% CdIn1.75Y0.25O4 (Fd-3m, No. 227): ML-estimated forbidden gap = 3.0 eV
% Mg5Ga2Te8: ML-estimated forbidden gap = 1.9 eV